Predictions of a model fitted to DFT for real and hypothetical materials.

[ML-r²SCAN+rVV10] Mg2Sn2NP3 in R3m: stiffness coefficient c13 = 40 GPa
[ML-DFT (r2SCAN)] CaFe2Ag2Pt2Au in C2, no. 5: stiffness coefficient c13 = 83 GPa
[ML-DFT (r2SCAN)] Ti4ZnGa5 in P4/m, no. 83: stiffness coefficient c13 = 84 GPa
[ML-DFT (r2SCAN)] Ce2Ru4GaGe in R-3m, no. 166: stiffness coefficient c13 = 116 GPa